Estimated by a model fitted to DFT

{"compound": "ThP(100) (Fm3̄m) on a Hf₃AlN(021) (Cmcm) substrate", "method": "surrogate r2SCAN+rVV10", "interfacial work of separation [J/m2]": 2.35}
{"compound": "TaRu(110) (P4/mmm) on an YOF(011̄2) (R3̄m) substrate", "method": "surrogate r2SCAN+rVV10", "remark": "this method failed a lab check: work of separation", "interfacial work of separation [J/m2]": 1.71}
{"compound": "CuI(0001)B (P6₃mc) on a PbBr₂(001) (Pnma) substrate", "method": "surrogate r2SCAN+rVV10", "interfacial work of separation [J/m2]": 0.21}
{"compound": "R-3m Bi2Te3(0001) on Pnma Sn2S3(001)", "method": "surrogate r2SCAN+rVV10", "interfacial work of separation [J/m2]": 0.23}